Machine-learning estimates, not calculations

- hexagonal YSi2(11-20)/rhombohedral NiCl2(0001): ML-estimated r2SCAN+rVV10 (remark: this method failed a lab check: work of separation) work of interfacial separation 0.3 J/m2
- hexagonal CuS(0001)/cubic TaC(100): ML-estimated r2SCAN+rVV10 work of interfacial separation 1.7 J/m2
- Cu3Au(111)/NiSi(011) (MnP structure) interface: ML-estimated r2SCAN+rVV10 (remark: this method has passed no lab check, and failed one on pairs that react) work of separation (WoS) 2.8 J/m2
- tetragonal Y2BiO2(001)/CsCl-type VTc(100): ML-estimated r2SCAN+rVV10 work of interfacial separation 2.8 J/m2
- Fd-3m LaMg2(110) on C2/m CuAl(11-2): ML-estimated r2SCAN+rVV10 work of interfacial separation 2.7 J/m2
- cubic ZrMo2(100)/GdFeO3-type SrRuO3(010): ML-estimated r2SCAN+rVV10 work of interfacial separation 5.5 J/m2
- orthorhombic perovskite LaCrO3(100)/cubic AlAs(110): ML-estimated r2SCAN+rVV10 work of interfacial separation 2.1 J/m2
- InSe(0001) [P-6m2]/hexagonal AlN(0001)A: ML-estimated r2SCAN+rVV10 work of interfacial separation 0.3 J/m2
- Fm-3m Cs2PtCl6(110) on Pnma ScAlO3(100): ML-estimated r2SCAN+rVV10 work of interfacial separation 0.4 J/m2
- Bi(0001)/Si2N2O(110) (sinoite structure) interface: ML-estimated r2SCAN+rVV10 (remark: this method failed its lab check) work of separation (WoS) 0.5 J/m2
- monoclinic Pt6Si5(001)/rhombohedral SrSn2As2(0001): ML-estimated r2SCAN+rVV10 work of interfacial separation 1.5 J/m2
- Cmcm ZrTe5(010) on P-3m1 PtTe2(0001): ML-estimated r2SCAN+rVV10 work of interfacial separation 0.3 J/m2
- F-43m ZnSe(110) on F-43m BN(110): ML-estimated r2SCAN+rVV10 work of interfacial separation 0.3 J/m2
- Sb(0001) on B-ended MgB2(0001) (aluminium diboride structure): ML-estimated r2SCAN+rVV10 (remark: this method has passed no lab check, and failed one on pairs that react) work of separation (WoS) 1.4 J/m2
- orthorhombic MgTi2O5(001)/trigonal GeO2(10-10): ML-estimated r2SCAN+rVV10 work of interfacial separation 2.4 J/m2
- P43212 Cu2S(101) on I4/mmm Sr3Ti2O7(001): ML-estimated r2SCAN+rVV10 work of interfacial separation 0.8 J/m2